Surrogate-model predictions

Calculations on Pm-3n V3Ge(100) on Fm-3m TbTe(100) with ML-predicted r²SCAN+rVV10 yield a separation work of 1.72 J/m2.

With ML-predicted r²SCAN+rVV10, we obtain for InSb(111)A on Te$_{2}$O$_{5}$(100) a separation work of 1.64 J/m2.

With ML-predicted r²SCAN+rVV10, we obtain for Fm-3m ZrC(100) on P41212 Ti5Si4(001) a separation work of 3.14 J/m2.

Calculations on Ta(110) on Mo2N(100) (anti-anatase structure) with ML-predicted r²SCAN+rVV10 (remark: this method has passed no lab check, and failed one on pairs that react) yield an ideal work of separation (W$_{sep}$) of 4.45 J/m2.

Calculations on MgO$_{2}$H$_{2}$(0001) on hexagonal MoTe$_{2}$(0001) with ML-predicted r²SCAN+rVV10 yield a separation work of 0.23 J/m2.

With ML-predicted r²SCAN+rVV10, we obtain for Ccce AuSn4(010) on P42/mnm MgSb2O6(100) (remark: this method failed a lab check: work of separation) a separation work of 1.1 J/m2.

With ML-predicted r²SCAN+rVV10, we obtain for CoSn(10$\bar{1}$0) on ZrGe(110) a separation work of 2.88 J/m2.

Calculations on MgCl$_{2}$(0001) on Cs$_{2}$GeF$_{6}$(111) with ML-predicted r²SCAN+rVV10 yield a separation work of 0.18 J/m2.

With ML-predicted r²SCAN+rVV10, we obtain for Nb$_{2}$C(100) on Mo$_{5}$Si$_{3}$(100) a separation work of 4.28 J/m2.

Calculations on Au(110) on GaAs(111)A with ML-predicted r²SCAN+rVV10 (remark: this method failed a lab check: work of separation) yield a separation work of 1.86 J/m2.

Calculations on P63/mcm Nb5N6(0001) on Pm-3m YAg(111) with ML-predicted r²SCAN+rVV10 yield a separation work of 3.3 J/m2.

With ML-predicted r²SCAN+rVV10, we obtain for CaWO$_{4}$(112) on SrZrN$_{2}$(10$\bar{1}$4) a separation work of 0.93 J/m2.